Estimated by a model fitted to DFT

Formula; Symmetry; Case; Method; Remark; Result
HfZrO4; Pc; Ge_Zr-La_Zr pair, an ordered alloy; ML-predicted HSE06; shallow levels aren't counted; transition level below conduction band (-1/-3) 1.18 eV
Si2N2O; Cmc21; C on N's site next to interstitial Cr; ML-predicted HSE06; shallow levels aren't counted; ε(+1/0) measured down from the conduction band edge 4.01 eV